These notes report only estimates from a machine-learned model of what the named methods would give, not calculations or measurements. Some random noise has been added.

The ML-predicted HSE06 value of the defect-pair binding energy (all species neutral, positive for attraction) for one Al atom in an interstitial position and Nb at a site normally held by Ge side by side in SiGe (F-43m) is 3.1 eV.
This section concerns the first-neighbour pair formed by Sc on the Ge sublattice and a single vanadium atom replacing Ge in SiGe, whose pair dissociation energy (energy needed to split the neutral pair into isolated neutral defects) in ML-predicted HSE06 is 1.62 eV.
If you need the best-site segregation energy (interface minus semiconductor interior) for an interstitial Sc atom at the junction of amorphous Al2O3 and Si3Ge(001) (remark: an idealized interface; a learned potential made the glass), ML-predicted r2SCAN gives about -4.8 eV.
System: Fe(110) deposited over 1.2e15 O atoms per square centimetre on Zr-ended ZrB2(0001) (aluminium diboride structure) (remark: not checked against measurements); functional: ML-predicted r2SCAN; work of separation (relaxed, with the impurity staying on whichever surface gives the lower energy): 0.8 J/m².
The separation energy per unit area (after relaxation, impurity kept on the side that minimizes the energy) obtained with ML-predicted r2SCAN+rVV10 for In(101) deposited over S impurities at 1.3e15 cm⁻² on BaWO4(001) (scheelite structure) (remark: this method failed a lab check: a work of adhesion's change between two substrates) is 0.1 J/m2.
